Approximate values from a learned model for known or invented materials:

With ML-HSE06+SOC, we obtain for AlP/In0.0625Al0.625Ga0.3125As0.875Sb0.125 on GaP(001) (remark: this method failed a lab check) a VBO (AlP relative to In<sub>0.0625</sub>Al<sub>0.625</sub>Ga<sub>0.3125</sub>As<sub>0.875</sub>Sb<sub>0.125</sub>) of -1.27 eV.